# A fitted model's guesses for materials that may not exist (not calculations)

ML-HSE run on Cu3Ni3Te8 in R-3m finished: estimated energy gap = 0.00 eV
ML-DD-RSH-CAM with spin-orbit coupling run on ZrMn2Ca2Se5 in C2/m finished: estimated energy gap = 0.96 eV
ML-HSE run on KBrI3 in P1 finished: estimated energy gap = 2.19 eV
ML-HSE run on LaHI2 in R3m finished: estimated energy gap = 3.98 eV
ML-HSE run on Y2ScAlO6 in R3 finished: estimated energy gap = 6.50 eV
ML-HSE run on RbCaBr3 (rubidium calcium tribromide) in Pnma finished: estimated energy gap = 5.87 eV
ML-HSE run on Sr4AsS2Cl in I4/mmm finished: estimated energy gap = 1.88 eV
ML-HSE run on CrCa2N3 in P-1 finished: estimated energy gap = 2.00 eV